Estimated by a model fitted to DFT

diamond-cubic Ge (Fd-3m), interstitial Cu next to interstitial Mn / surrogate hybrid DFT (HSE06) / binding energy (positive if they attract) (Cu_i(+1) + Mn_i(0) → Cu_i–Mn_i(+1)): 0.39 eV
ZnTe (zinc telluride), Te vacancy defect paired with Si at the Zn position / estimated hybrid DFT (HSE06) / binding energy (positive if they attract) (Si_Zn(+2) + v_Te(0) → Si_Zn–v_Te(+2)): 0.51 eV
AlN (aluminum nitride), Ti at the Al position paired with La at the Al position / ML-estimated hybrid DFT (HSE06) / binding energy (positive if they attract) (Fermi level at mid-gap): 0.26 eV
InGaZnO4 (P2/m), Si on Ga's site next to interstitial Li, an ordered alloy / surrogate hybrid DFT (HSE06) / binding energy (positive if they attract) (Si_Ga(+1) + Li_i(+1) → Si_Ga–Li_i(+2)): -0.25 eV
zinc-blende GeSi, Ta at the Si position paired with Sb at the Si position, ordered mixed crystal / estimated hybrid DFT (HSE06) (remark: shallow levels aren't counted) / transition level above valence band (+1/0): 0.79 eV
2H-WSe2 (P63/mmc), Mg on W's site next to Mo on W's site / ML-predicted hybrid DFT (HSE06) (remark: shallow levels aren't counted) / transition level above valence band (-1/-2): 0.72 eV
HfZrO4 (HZO) (Pc, No. 7), Li interstitial paired with the F interstitial, ordered mixed crystal / ML-estimated hybrid DFT (HSE06) / binding energy (positive if they attract) (Fermi level at mid-gap): 0.51 eV
rutile titania (P42/mnm, No. 136), Li at the Ti position paired with Fe at the Ti position / ML-predicted hybrid DFT (HSE06) (remark: shallow levels aren't counted) / transition level above valence band (+1/0): 0.36 eV
zinc-blende ZnSe (F-43m), Ba on Zn's site next to interstitial H / ML-hybrid DFT (HSE06) / binding energy (positive if they attract) (Ba_Zn(0) + H_i(-1) → Ba_Zn–H_i(-1)): 0.19 eV
diamond cubic Si (Fd-3m), Bi on Si's site next to interstitial Cr / ML-hybrid DFT (HSE06) / binding energy (positive if they attract) (Bi_Si(0) + Cr_i(+1) → Bi_Si–Cr_i(+1)): 0.26 eV
baddeleyite-type hafnia, Na interstitial paired with N at the O position / ML-predicted hybrid DFT (HSE06) (remark: shallow levels aren't counted) / transition level above valence band (0/-2): 5.68 eV
In2O3 (indium(III) oxide) (Ia-3, No. 206), Fe diffusing interstitially, bixbyite, singly positive / ML-estimated DFT (r2SCAN) / migration barrier: 0.62 eV
CuAu-I ordered InGaAs2 (P-4m2), Mo on Ga's site next to N on As's site, an ordered alloy / ML-predicted hybrid DFT (HSE06) / binding energy (positive if they attract) (Mo_Ga(0) + N_As(0) → Mo_Ga–N_As(0)): 0.31 eV
SiC (P63mc), Mg migration by the interstitial mechanism, 4H, charge +2 / surrogate DFT (r2SCAN) / migration barrier: 2.49 eV
AlAs (F-43m), La migration by the vacancy mechanism, zinc-blende, on Al's site, paired with a vacancy of Al, charge -3 / estimated DFT (r2SCAN) / migration barrier: 2.3 eV
ZrO2 (zirconium dioxide) (P42/nmc, No. 137), As diffusing interstitially, tetragonal, singly negative / ML-predicted DFT (r2SCAN) / migration barrier: 0.86 eV
ZnO (zinc(II) oxide), F interstitial paired with In at the Zn position / estimated hybrid DFT (HSE06) / binding energy (positive if they attract) (Fermi level at the conduction band's bottom): 0.72 eV
α-quartz silicon dioxide, Hf at the Si position paired with B at the Si position / surrogate hybrid DFT (HSE06) (remark: shallow levels aren't counted) / transition level above valence band (+1/0): 0.33 eV
zinc-blende ZnS (F-43m), F on S's site next to interstitial K / ML-estimated hybrid DFT (HSE06) (remark: shallow levels aren't counted) / transition level above valence band (+2/0): 2.12 eV
monoclinic gallium(III) oxide, Br at the O position paired with B at the Ga position / ML-predicted hybrid DFT (HSE06) / binding energy (positive if they attract) (B_Ga(0) + Br_O(+1) → B_Ga–Br_O(+1)): 0.85 eV
alpha-aluminum oxide (R-3c, No. 167), F interstitial paired with C at the O position / ML-hybrid DFT (HSE06) / binding energy (positive if they attract) (between neutral defects): 3.21 eV
GaN (gallium(III) nitride), Ni interstitial paired with Ca at the Ga position / ML-estimated hybrid DFT (HSE06) / binding energy (positive if they attract) (Fermi level at the valence band's top): 1.02 eV
h-BN (P63/mmc), B on N's site next to In on B's site / ML-estimated hybrid DFT (HSE06) / binding energy (positive if they attract) (B_N(-1) + In_B(0) → B_N–In_B(-1)): 1.23 eV
beta-silicon nitride, Sn at the Si position paired with C at the Si position / ML-hybrid DFT (HSE06) / binding energy (positive if they attract) (C_Si(-2) + Sn_Si(-2) → C_Si–Sn_Si(-4)): -0.02 eV